Output of a DFT surrogate for known or invented materials (not calculations).

We ran ML-HSE06 + spin-orbit coupling on Cd0.125Mg0.875Te/Cd0.9375Mg0.0625Te on CdTe(001) (remark: this method failed a lab check) and found that its electron barrier from the first layer into the second is -0.8 eV.
We ran ML-HSE06 + spin-orbit coupling on the Al$_{0.25}$In$_{0.75}$As/AlSb$_{0.3125}$As$_{0.6875}$ interface on In$_{0.625}$Al$_{0.375}$As(001) (remark: this method failed a lab check) and found that its electron barrier from the first layer into the second is 0.6 eV.
When the Zn$_{0.75}$Cd$_{0.25}$S$_{0.75}$Te$_{0.25}$/Mg$_{0.875}$Zn$_{0.125}$S interface on GaAs(110) is calculated with ML-HSE06 + spin-orbit coupling (remark: this method failed a lab check), the electron barrier from the first layer into the second is 0.7 eV.
When In0.4375Al0.5625As/Cd0.4375Mg0.5625Se on In0.125Al0.875Sb(001) is calculated with ML-HSE06 + spin-orbit coupling (remark: this method failed a lab check), the electron barrier from the first layer into the second is 0.1 eV.
When the AlSb$_{0.5}$As$_{0.5}$/In$_{0.5}$Al$_{0.4375}$Ga$_{0.0625}$As interface on InP(001) is calculated with ML-HSE06 + spin-orbit coupling (remark: this method failed a lab check), the electron barrier from the first layer into the second is -0.5 eV.
We ran ML-HSE06 + spin-orbit coupling on the In$_{0.4375}$Al$_{0.4375}$Ga$_{0.125}$As/Ga$_{0.875}$In$_{0.125}$As interface on GaAs(001) (remark: this method failed a lab check) and found that its electron barrier from the first layer into the second is -0.2 eV.
We ran ML-HSE06 + spin-orbit coupling on the In$_{0.1875}$Al$_{0.125}$Ga$_{0.6875}$N/GaN interface on GaN(0001) (remark: this method failed a lab check) and found that its electron barrier from the first layer into the second is 0.4 eV.
We ran ML-HSE06 + spin-orbit coupling on InAs/Al0.3125Ga0.6875As0.9375Sb0.0625 on In0.9375Ga0.0625P(001) (remark: this method failed a lab check) and found that its electron barrier from the first layer into the second is 0.7 eV.
When MgSe0.6875Te0.3125/In0.6875Al0.3125P on GaSb(001) is calculated with ML-HSE06 + spin-orbit coupling (remark: this method failed a lab check), the electron barrier from the first layer into the second is -0.6 eV.
We ran ML-HSE06 + spin-orbit coupling on the Ga$_{0.75}$In$_{0.25}$As/Cd$_{0.6875}$Mg$_{0.3125}$S$_{0.75}$Te$_{0.25}$ interface on GaSb(001) (remark: this method failed a lab check) and found that its electron barrier from the first layer into the second is 0.6 eV.
We ran ML-HSE06 + spin-orbit coupling on the Cd$_{0.375}$Hg$_{0.625}$Te/Hg$_{0.6875}$Cd$_{0.3125}$S$_{0.125}$Se$_{0.0625}$Te$_{0.8125}$ interface on CdTe(001) (remark: this method failed a lab check) and found that its electron barrier from the first layer into the second is -0.2 eV.
When the In$_{0.1875}$Ga$_{0.8125}$As$_{0.6875}$Sb$_{0.3125}$/In$_{0.25}$Al$_{0.6875}$Ga$_{0.0625}$As$_{0.875}$P$_{0.125}$ interface on InP(001) is calculated with ML-HSE06 + spin-orbit coupling (remark: this method failed a lab check), the electron barrier from the first layer into the second is 0.5 eV.
We ran ML-HSE06 + spin-orbit coupling on GaAs0.3125Sb0.6875/In0.25Al0.75As on GaSb(110) (remark: this method failed a lab check) and found that its electron barrier from the first layer into the second is 0.2 eV.
We ran ML-HSE06 + spin-orbit coupling on the In$_{0.3125}$Al$_{0.5625}$Ga$_{0.125}$Sb/Ga$_{0.8125}$Al$_{0.1875}$Sb interface on InP(001) (remark: this method failed a lab check) and found that its electron barrier from the first layer into the second is 0.1 eV.
We ran ML-HSE06 + spin-orbit coupling on the ZnSe$_{0.875}$S$_{0.125}$/Al$_{0.875}$In$_{0.125}$As interface on AlAs(001) (remark: this method failed a lab check) and found that its electron barrier from the first layer into the second is 0.2 eV.
When GaAs/ZnS0.4375Te0.5625 on GaAs(001) is calculated with ML-HSE06 + spin-orbit coupling (remark: this method failed a lab check), the electron barrier from the first layer into the second is 0.5 eV.
We ran ML-HSE06 + spin-orbit coupling on the In$_{0.5}$Al$_{0.0625}$Ga$_{0.4375}$As/In$_{0.25}$Al$_{0.75}$As$_{0.75}$Sb$_{0.25}$ interface on In$_{0.5625}$Al$_{0.4375}$As(001) (remark: this method failed a lab check) and found that its electron barrier from the first layer into the second is 0.8 eV.
We ran ML-HSE06 + spin-orbit coupling on the Ga$_{0.5}$In$_{0.5}$As/AlSb$_{0.3125}$As$_{0.6875}$ interface on InAs(001) (remark: this method failed a lab check) and found that its electron barrier from the first layer into the second is 0.8 eV.
We ran ML-HSE06 + spin-orbit coupling on AlAs0.6875Sb0.3125/In0.9375Al0.0625As0.6875P0.3125 on InP(110) (remark: this method failed a lab check) and found that its electron barrier from the first layer into the second is -0.7 eV.
When the Al$_{0.6875}$In$_{0.3125}$N/Ga$_{0.625}$Al$_{0.375}$N interface on GaN(10$\bar{1}$0) is calculated with ML-HSE06 + spin-orbit coupling (remark: this method failed a lab check), the electron barrier from the first layer into the second is 0.6 eV.
We ran ML-HSE06 + spin-orbit coupling on the ZnTe/AlSb$_{0.6875}$As$_{0.3125}$ interface on GaSb(001) (remark: this method failed a lab check) and found that its electron barrier from the first layer into the second is -0.3 eV.
When the Ga$_{0.1875}$Al$_{0.8125}$N/Al$_{0.6875}$In$_{0.3125}$N interface on ZnO(0001) is calculated with ML-HSE06 + spin-orbit coupling (remark: this method failed a lab check), the electron barrier from the first layer into the second is -1.1 eV.
We ran ML-HSE06 + spin-orbit coupling on the Ga$_{0.125}$In$_{0.875}$As/In$_{0.0625}$Ga$_{0.9375}$As$_{0.3125}$Sb$_{0.6875}$ interface on In$_{0.25}$Al$_{0.75}$Sb(001) (remark: this method failed a lab check) and found that its electron barrier from the first layer into the second is 0.5 eV.
We ran ML-HSE06 + spin-orbit coupling on In0.125Al0.4375Ga0.4375As/AlP0.9375Sb0.0625 on Al0.4375Ga0.5625As(001) (remark: this method failed a lab check) and found that its electron barrier from the first layer into the second is -0.6 eV.